Machine-learning estimates, not calculations

Task: estimate the ML-r²SCAN+rVV10 result for I41/a CaZnF4(112) on R-3m RbLaO2(0001).
Answer: separation work 0.45 J/m2

Q: What does ML-r²SCAN+rVV10 give for the CoSi2 (111)/MoC (11-20) interface?
A: The separation work is 3.42 J/m2.

Q: What does ML-r²SCAN+rVV10 give for the AlB2 (10-11)/Sc2C (0001) interface?
A: The separation work is 3.16 J/m2.

Q: What does ML-r²SCAN+rVV10 give for the MoB2 (10-14)/LiNbO2 (0001) interface (remark: this method failed a lab check: work of separation)?
A: The separation work is 1.05 J/m2.

Task: estimate the ML-r²SCAN+rVV10 result for the HgCdTe2 (001) [zincblende (100)]/Mg3NF3 (100) interface.
Answer: separation work 0.34 J/m2

Q: What does ML-r²SCAN+rVV10 give for Ga (010) deposited on Co-terminated CoSi (111) (remark: this method has passed no lab check, and failed one on pairs that react)?
A: The ideal work of separation (W_sep) is 2.48 J/m2.

Task: estimate the ML-r²SCAN+rVV10 result for the K (110)/Gd3NbO7 (100) interface (remark: this method failed a lab check: work of separation).
Answer: separation work 1.47 J/m2

Task: estimate the ML-r²SCAN+rVV10 result for Be (0001) deposited on TiC (110) (remark: this method has passed no lab check, and failed one on pairs that react).
Answer: ideal work of separation (W_sep) 4.54 J/m2